Machine-learning estimates, not calculations

Compound & Theory & Remark & Work of separation [J/m²] \\
\hline
SmRh(111)/CuS(0001) & ML-estimated r2SCAN+rVV10 & - & 3.13 \\
YPt$_{3}$(111)/ScNi$_{2}$(100) & ML-estimated r2SCAN+rVV10 & - & 3.73 \\
TaAs$_{2}$(20$\bar{1}$)/Y$_{6}$WO$_{12}$(11$\bar{2}$0) & ML-estimated r2SCAN+rVV10 & this method failed a lab check: work of separation & 0.83 \\
P-3m1 TiTe2(0001) on Pnnm Ti2Se(110) & ML-estimated r2SCAN+rVV10 & - & 1.78 \\
Bi(0001)/TaC(110) & ML-estimated r2SCAN+rVV10 & this method has passed no lab check, and failed one on pairs that react & 1.51 \\
BaPd(111)/Al(111) & ML-estimated r2SCAN+rVV10 & - & 1.78 \\
Ga(100)/NbGa$_{3}$(001) & ML-estimated r2SCAN+rVV10 & - & 2.3 \\
PtGe(011)/NiCl$_{2}$(0001) & ML-estimated r2SCAN+rVV10 & this method failed a lab check: work of separation & 0.3 \\
Pt$_{3}$Sn(111)/OsO$_{2}$(110) & ML-estimated r2SCAN+rVV10 & this method has passed no lab check, and failed one on pairs that react & 2.11 \\
F-43m GaAs(110) on P3121 BeF2(10-11) & ML-estimated r2SCAN+rVV10 & - & 0.32 \\
Ti$_{6}$Ge$_{5}$(110)/TmTl(111) & ML-estimated r2SCAN+rVV10 & - & 2.51 \\
La(001)/Li$_{2}$O(111) & ML-estimated r2SCAN+rVV10 & this method failed a lab check: a work of adhesion's change between two substrates & 0.45 \\
hexagonal Si$_{3}$N$_{4}$(0001)/SbI$_{3}$(0001) & ML-estimated r2SCAN+rVV10 & - & 0.78 \\
P4bm Ba2TiSi2O8(110) on R-3m B6P(01-12) & ML-estimated r2SCAN+rVV10 & - & 1.8 \\
Mg(0001)/tetragonal YSi$_{2}$(001) & ML-estimated r2SCAN+rVV10 & - & 1.83 \\
P63/mmc Be(0001) on Cmmm BiTi8O7(010) & ML-estimated r2SCAN+rVV10 & - & 1.78 \\